Compound, Space group, Method, Remark, Result
a-Sb77P12Te11, -, ML-r2SCAN+rVV10, a learned potential made the glass, formation energy 0.1 eV/atom
CaSnO3/PbZrO3 heterojunction on KTaO3(001), -, an ML model of a dielectric-dependent hybrid+SOC, this method failed a lab check, hole barrier from the first layer into the second -1.6 eV
Ra2AcTaO6, C2/m, ML-DFT-r2SCAN, -, hole mass 2.5 m_e
Al31CuO48, No. 146, ML-DFT-r2SCAN, -, mean linear thermal expansion at 300 K 6 ppm/K